Machine-learning estimates, not calculations

Within estimated r²SCAN+rVV10, an orthorhombic Ir$_2$Si(010)/A15 W(100) junction is found to have an ideal work of separation of 5.73 J/m^2.
a cubic ZnSe(110)/defect chalcopyrite ZnIn$_2$Se$_4$(100) junction was studied in estimated r²SCAN+rVV10, where its ideal work of separation equals 0.31 J/m^2.